Learned estimates of DFT results for known or invented materials (not first-principles results)

[ML-r2SCAN meta-GGA] Hf(AsO4)F (C2/m), 300 K: isotope-pure lattice thermal conductivity (LTC) = 5 W/(m K)
[ML-r2SCAN meta-GGA] lutetium scandium oxide LuSc3O6 (P-1): isotopically pure average lattice thermal conductivity at 300 K (r2SCAN, BTE) = 7 W/(m K)
[ML-r2SCAN meta-GGA] AgFeSi2Se6 (P2), 300 K: isotope-pure lattice thermal conductivity (LTC) = 1.2 W/(m K)
[ML-r2SCAN meta-GGA] Rb2Ba3ZnTe2O10 (R-3m), 300 K: isotope-pure lattice thermal conductivity (LTC) = 1.5 W/(m K)
[ML-r2SCAN meta-GGA] Cd2SiO4 (Fd-3m), at 300 K: isotope-pure lattice thermal conductivity (LTC) = 7 W/(m K)
[ML-r²SCAN+rVV10] Ge4SeS3 (P-1), 300 K: isotope-pure lattice thermal conductivity (LTC) = 4 W/(m K)
[ML-r²SCAN+rVV10] Sc2Te3 (C2/m): isotopically pure average lattice thermal conductivity at 300 K (r2SCAN, BTE) = 3 W/(m K)
[ML-r2SCAN meta-GGA] BaBiO(ScO3) (Pnma), 300 K: isotope-pure lattice thermal conductivity (LTC) = 3.1 W/(m K)
[ML-r2SCAN meta-GGA] magnesium tin selenide Mg2SnSe4 (I-4), temperature: 300: isotopically pure average lattice thermal conductivity at 300 K (r2SCAN, BTE) = 5 W/(m K)
[ML-r2SCAN meta-GGA] Cu3SiPSe2S3 (Fmm2), temperature: 300: isotopically pure average lattice thermal conductivity at 300 K (r2SCAN, BTE) = 4 W/(m K)
[ML-r2SCAN meta-GGA] Cs26ZnIn30SnW3 (P-1), temperature: 300: isotopically pure average lattice thermal conductivity at 300 K (r2SCAN, BTE) = 0.24 W/(m K)
[ML-r²SCAN+U] strontium nickel niobium oxide Sr3NiNb2O9 (P-3m1), 300 K: isotope-pure lattice thermal conductivity (LTC) = 3 W/(m K)